Estimates from a network trained on simulations for real and hypothetical materials (not first-principles results)

* ω-Hf, dilute Si impurity: ML-DFT-r2SCAN ΔH_sol (elemental solute reference) -0.58 eV
* amorphous Si-Al-Y-O-N (cation ratio Si:Al:Y = 56:39:5, N/(N+O) = 0.4): ML-DFT-r2SCAN (remark: a learned potential made the glass) predicted gap with tail states 3.44 eV
* MgAl₃GeN₅ (Pm, no. 6), Mg(N) defect: ML-DFT-HSE06 (remark: further charges may be stable) trap level Et − Ev (-/0) 3.64 eV
* In0.0625Al0.75Ga0.1875As0.5625P0.4375/AlAs0.75P0.25 on In0.25Ga0.75P(001): ML-HSE06 + SOC (remark: this method failed a lab check) CBO (AlAs₀.₇₅P₀.₂₅ relative to In₀.₀₆₂₅Al₀.₇₅Ga₀.₁₈₇₅As₀.₅₆₂₅P₀.₄₃₇₅) -0.11 eV
* BaPd₂O₃(001) surface (I4₁/amd, no. 141): ML-DFT-r2SCAN ionisation energy 3.27 eV
* SrSb₂O₄ (C2, no. 5): ML-r2SCAN+rVV10 hole mass 2.87 m_e
* Sr₄Y₂Fe₆O₁₅ (Fmm2, no. 42), iron diffusion via vacancies, ion charge: 2, path: the easiest: ML-r2SCAN+U on a learned potential's paths diffusion barrier 1.76 eV
* amorphous TeZnBOx (Te:Zn:B = 47:38:15): ML-DFT-r2SCAN (remark: a learned potential made the glass) static dielectric constant ε0 14.6
* Rb2CrBr6 (Fm-3m): ML-DFT-HSE06 predicted VBM–CBM gap 0.00 eV
* amorphous Ga–Ge–Sb–Te–Se (6 at.% Ga, 32 at.% Ge, 7 at.% Sb, 26 at.% Te and 29 at.% Se): ML-r2SCAN+D3 (remark: a learned potential made the glass) formation energy per atom -0.10 eV per atom
* CeIrAu(101̄0) surface (P6̄2m, no. 189): ML-DFT-r2SCAN surface energy 1.24 J/m^2
* monolayer MoSSe (Se side down) on a Sb (0001) electrode: ML-r2SCAN+rVV10 work per unit area to rigidly separate the interface 0.24 J/m^2